Rough figures, taken from calculations and perturbed at random

- cubic Y2O3 [Ia-3, No. 206], V_O–F_O center: approximate HSE06 binding energy (positive if they attract) (F_O(-1) + v_O(-1) → F_O–v_O(-2)) 0.33 eV
- alpha-quartz SiO2, Hf_Si–C_Si center: approximate HSE06 (remark: C_Si–Hf_Si(-2) can rearrange into a lower defect; C_Si–Hf_Si(-2) has rearranged away from the named sites; the host may rearrange around C_Si–Hf_Si(-2); C_Si–Hf_Si can rearrange into a lower defect; some electrons of C_Si(-2) may be the host's own; the host may rearrange around C_Si(-2)) binding energy (positive if they attract) (Fermi level at the conduction band's bottom) 2.26 eV
- GaAs, V_As–Mg_Ga center: approximate HSE06 (remark: v_As can rearrange into a lower defect) binding energy (positive if they attract) (Mg_Ga(-1) + v_As(0) → Mg_Ga–v_As(-1)) 0.62 eV
- hexagonal BN, diffusion of interstitial Cu, q = +1: approximate r²SCAN (remark: The lowest form's or the saddle's largest moves, in the smaller cell and then in HSE06, add up to over 0.8 Å, so HSE06's value is less sure) migration barrier (within the (0 0 1) plane) 0.08 eV
- sinoite (Si2N2O), V_O–C_N center: approximate HSE06 binding energy (positive if they attract) (Fermi level at the valence band's top) 0.09 eV
- GaN, V_Ga–F_N center: approximate HSE06 transition level above valence band (+1/0) 0.61 eV
- ZnTe [F-43m], Cl on Te's site next to Cl on Te's site: approximate HSE06 (remark: the host may rearrange around Cl_Te–Cl_Te(0); the host may rearrange around Cl_Te–Cl_Te(-2)) transition level above valence band (0/-2) 2.06 eV
- molybdenite (MoS2) [P63/mmc, No. 194], P_S–Nb_Mo center: approximate HSE06 binding energy (positive if they attract) (Nb_Mo(-1) + P_S(-1) → Nb_Mo–P_S(-2)) -1.01 eV
- InGaZnO4 [P2/m, No. 10], V_Ga–Sn_In center, ordered arrangement of the alloy atoms: approximate HSE06 (remark: v_Ga(-2) can rearrange into a lower defect; v_Ga can rearrange into a lower defect) binding energy (positive if they attract) (Sn_In(+1) + v_Ga(-2) → Sn_In–v_Ga(-1)) 0.99 eV
- CaF2 [Fm-3m], vacancy of Ca next to a vacancy of F: approximate HSE06 (remark: the host may rearrange around v_Ca–v_F(+1)) transition level above valence band (+1/0) 0.87 eV
- alpha-Al2O3, N_O–C_O center: approximate HSE06 binding energy (positive if they attract) (C_O(-1) + N_O(-1) → C_O–N_O(-2)) -0.58 eV
- wurtzite AlN [P63mc], C on N's site next to a vacancy of N: approximate HSE06 binding energy (positive if they attract) (between neutral defects) 3.34 eV